Surrogate-model predictions (not first-principles results):

* CaMg2Bi2(0001) [P-3m1] on top of ZnS(110) [F-43m]: ML-r2SCAN+rVV10 (remark: this method failed a lab check) work of separation per unit area 0.55 J m⁻²
* MgBeSi2P4 (I-4): ML-DFT-HSE06 E_f -0.41 eV atom⁻¹
* Zn5Au4Hf (P4/mmm, No. 123), Au–Zn antisite pair, charge: 0: ML-DFT-r2SCAN E_f (close antisite pair) 0.00 eV
* glassy hafnium lanthanum oxynitride (Hf0.64La0.36O0.728N0.728): ML-r2SCAN with HSE06's shift (remark: a learned potential made the glass; this method failed a lab check) predicted Tauc gap 3.15 eV
* (10-11) PuSb2 surface (P6/mmm, No. 191): ML-DFT-r2SCAN E_ads of CH3 (r2SCAN) 0.63 eV
* Mg0.0625Zn0.9375O/Al0.375Ga0.625N heterojunction, (0001) orientation, at the in-plane lattice constant of In0.1875Al0.8125N: ML-HSE06 + SOC (remark: this method failed a lab check) valence band step from Al0.375Ga0.625N to Mg0.0625Zn0.9375O 0.31 eV
* Sc3ZrRh3Pd4Sn4 (R3m): ML-DFT-r2SCAN predicted E_gap 0.00 eV
* TaN(100) [Fm-3m] on top of BaMg2Bi2(0001) [P-3m1]: ML-r2SCAN+rVV10 (remark: this method failed a lab check) work of separation per unit area 1.06 J m⁻²
* (010) In4Mg2SeS7 surface (Cm, No. 8), from the bulk band edges: ML-r2SCAN+rVV10 E_vac − E_VBM 6.34 eV
* (10-1) UYSr2S6 surface (P2_1/c, No. 14), from the bulk band edges: ML-DFT-r2SCAN E_vac − E_VBM 5.47 eV
* (111) Ta6OsMg surface (P4/mmm, No. 123): ML-DFT-r2SCAN work function φ 3.94 eV
* MgBe4C2HF (P6_3mc, No. 186): ML-DFT-HSE06 high-frequency dielectric constant ε_∞ 5.39
* In2LiPTe2 (I-4m2, No. 119), Y replacing Te: ML-DD-RSH-CAM (remark: further charges may be stable) acceptor ionization energy (−1/0) 1.39 eV
* SnCu2BaS4 (P3_121, No. 152), Al replacing Sn, at the chemical potential limit most favorable to the defect: ML-r2SCAN with HSE06 band edges (remark: further charges may be stable) formation energy (E_F = E_g/2) 0.08 eV
* PbSnO3/LaAl0.5Sc0.5O3 heterojunction, (001) orientation, at the in-plane lattice constant of Ba0.5Pb0.5Zr0.5Ge0.5O3: an ML model of a dielectric-dependent hybrid + SOC (remark: this method failed a lab check) valence band step from LaAl0.5Sc0.5O3 to PbSnO3 0.51 eV
* WMoK2Se3O4 (P-1, No. 2), native O interstitial, at the chemical potential limit most favorable to the defect: ML-r2SCAN+rVV10 with HSE06 band edges (remark: further charges may be stable) formation energy (E_F = E_g/2) 1.79 eV